Approximate values from a learned model.

According to ML-RPBE, the tetragonal intermetallic KAu2Sn2(110) surface (I4/mmm, tetragonal) has an adsorption energy of atomic nitrogen at the GGA-RPBE level of 1.62 eV.

According to an ML model of the study of adsorption in HSE06+D4 (starting from r2SCAN's structures), the tetragonal intermetallic SrNi2Sc4(110) surface (I4/mmm, tetragonal) has an adsorption energy of hydrogen from HSE06 with the D4 dispersion correction of -1.11 eV.

According to ML-RPBE, the (100) surface of YZnInS3 (C2/m) has an adsorption energy of atomic carbon at the GGA-RPBE level of 4.80 eV.

At the ML-RPBE level, the monoclinic intermetallic ScAu6In(20-1) surface (C2/m, monoclinic) shows an adsorption energy of atomic nitrogen at the GGA-RPBE level of 1.03 eV.